- Na3Zr(PO4)2 (space group P-3m1): ML-r²SCAN+U shifted to the HSE06 gap index of refraction at 589 nm for light polarized perpendicular to the c-axis 1.68
- amorphous W46Ni27P27: ML-r²SCAN (remark: a learned potential made the glass) mean coordination number 11.3
- MgSr2ZnTe4 (space group Cmcm): ML-r²SCAN+rVV10 shifted to the HSE06 gap birefringence (λ = 589 nm) 0.038
- LiInB4Te8 (space group P-42m), temperature: 300 K: ML-r²SCAN+rVV10 frequency at 50% cumulative lattice thermal conductivity 37.8 cm-1
- Sc6In5Pt (space group Cmmm): ML-r²SCAN ρλ product along the best axis 18.8 ×10⁻¹⁶ Ω m²
- Ca2MgS3 (space group C2/m), at 300 K: ML-r²SCAN+rVV10 heat-capacity-weighted anharmonic phonon linewidth as a percentage of frequency 1.70
- GeRuO3 (space group P21/c): ML-r²SCAN+U estimated volume deformation potential of the minimum direct band gap -1.33 eV
- Ca7Al10Cr2Sb4I8 (space group Amm2): ML-r²SCAN ρλ product along the best axis 96 ×10⁻¹⁶ Ω m²